{"formula": "K₃AsSe₃", "sg": "C2/m, No. 12", "xc": "ML-r²SCAN+rVV10", "effective mass of a hole (m*h) [mₑ]": 3.4}
{"formula": "KAs₃O₈", "sg": "Cmmm, No. 65", "xc": "ML-r²SCAN", "effective mass of a hole (m*h) [mₑ]": 1.99}
{"formula": "Tl2Cu2SnSb4Te6Se4", "sg": "Cc", "xc": "ML-r²SCAN", "effective mass of a hole (m*h) [mₑ]": 0.77}
{"formula": "Ca₂Ga₂Ge₂Se₉", "sg": "C2/c, No. 15", "xc": "ML-r²SCAN+rVV10", "effective mass of a hole (m*h) [mₑ]": 1.16}
{"formula": "CsIO₄", "sg": "I4₁/a, No. 88", "xc": "ML-r²SCAN", "effective mass of a hole (m*h) [mₑ]": 21.0}
{"formula": "LiAgF₄", "sg": "C2/c, No. 15", "xc": "ML-r²SCAN", "effective mass of a hole (m*h) [mₑ]": 4.6}
{"formula": "SrHgPtO₄", "sg": "Imma, No. 74", "xc": "ML-r²SCAN", "effective mass of a hole (m*h) [mₑ]": 1.86}
{"formula": "Rb₅InGaAgF₁₀", "sg": "Pmmn, No. 59", "xc": "ML-r²SCAN", "effective mass of a hole (m*h) [mₑ]": 3.2}
{"formula": "LiPdCl₄", "sg": "P1̄, No. 2", "xc": "ML-r²SCAN+rVV10", "effective mass of a hole (m*h) [mₑ]": 4.9}
{"formula": "C₁₂H₁₀Br₂N₂O₄Ag", "sg": "P1̄, No. 2", "xc": "ML-r²SCAN+rVV10", "effective mass of a hole (m*h) [mₑ]": 8.4}
{"formula": "MnPO4", "sg": "P1", "xc": "ML-r²SCAN+U", "effective mass of a hole (m*h) [mₑ]": 4.5}
{"formula": "Rb₅CuO₂S", "sg": "P4/mmm, No. 123", "xc": "ML-r²SCAN+rVV10", "effective mass of a hole (m*h) [mₑ]": 4.2}
{"formula": "Cs₂KNaS₄", "sg": "P3̄1m, No. 162", "xc": "ML-r²SCAN+rVV10", "effective mass of a hole (m*h) [mₑ]": 3.13}
{"formula": "Mg₅Hg₄Se₉", "sg": "R3, No. 146", "xc": "ML-r²SCAN+rVV10", "effective mass of a hole (m*h) [mₑ]": 1.21}
{"formula": "KRb₂ZnF₅", "sg": "Immm, No. 71", "xc": "ML-r²SCAN", "effective mass of a hole (m*h) [mₑ]": 2.84}
{"formula": "Na2Zn3(SO3)4", "sg": "C2/c", "xc": "ML-r²SCAN", "effective mass of a hole (m*h) [mₑ]": 7.6}
{"formula": "ThZrN2S", "sg": "P21/m", "xc": "ML-r²SCAN", "effective mass of a hole (m*h) [mₑ]": 0.96}
{"formula": "Ba₂Ca₂Pu₂PbBr₁₄", "sg": "C2/m, No. 12", "xc": "ML-r²SCAN+rVV10", "effective mass of a hole (m*h) [mₑ]": 38}
{"formula": "B₃AlN₄", "sg": "Pm, No. 6", "xc": "ML-HSE06 with spin-orbit coupling where it matters, averaged at 300 K, over all directions", "avg. mh* at the HSE06 level [mₑ]": 1.12}
{"formula": "Ca3BCNCl2", "sg": "Pnma", "xc": "ML-r²SCAN", "effective mass of a hole (m*h) [mₑ]": 4.2}
{"formula": "Tm₂SeS₂", "sg": "P2₁/c, No. 14", "xc": "ML-r²SCAN", "effective mass of a hole (m*h) [mₑ]": 0.70}
{"formula": "NaTlBaCl₆", "sg": "P3̄1c, No. 163", "xc": "ML-r²SCAN+rVV10", "effective mass of a hole (m*h) [mₑ]": 9.8}
{"formula": "LiPaCS", "sg": "R-3m", "xc": "ML-r²SCAN", "effective mass of a hole (m*h) [mₑ]": 1.37}
{"formula": "SrZnUO₅", "sg": "C2/c, No. 15", "xc": "ML-r²SCAN", "effective mass of a hole (m*h) [mₑ]": 2.27}
{"formula": "RbCaIBr2", "sg": "Aem2", "xc": "ML-r²SCAN+rVV10", "effective mass of a hole (m*h) [mₑ]": 2.58}
{"formula": "Rb2PbCdBr6", "sg": "P63cm", "xc": "ML-r²SCAN+rVV10", "effective mass of a hole (m*h) [mₑ]": 1.51}
{"formula": "AcWN3", "sg": "Pmc21", "xc": "ML-r²SCAN", "effective mass of a hole (m*h) [mₑ]": 1.11}
{"formula": "Ge₃WN₆", "sg": "P1, No. 1", "xc": "ML-r²SCAN, averaged at 300 K, over all directions", "average hole effective mass [mₑ]": 2.25}
{"formula": "Mg₄ZnN₆O₂₀", "sg": "C2/m, No. 12", "xc": "ML-r²SCAN+U", "effective mass of a hole (m*h) [mₑ]": 7.7}
{"formula": "Tb₃FeMnS₇", "sg": "P6₃, No. 173", "xc": "ML-r²SCAN", "effective mass of a hole (m*h) [mₑ]": 2.89}
{"formula": "C2H3KS3", "sg": "P21/c", "xc": "ML-r²SCAN+rVV10", "effective mass of a hole (m*h) [mₑ]": 5.5}
{"formula": "Sc₂Mn₃C₃N₈", "sg": "P1, No. 1", "xc": "ML-r²SCAN", "effective mass of a hole (m*h) [mₑ]": 2.94}